Surrogate-model predictions

formula; system; method; binding energy of the pair in charge state +2 [eV]
4H-SiC; nearest-neighbor pair of a vacancy on the C site and Zn replacing a C atom; surrogate HSE06; 2.04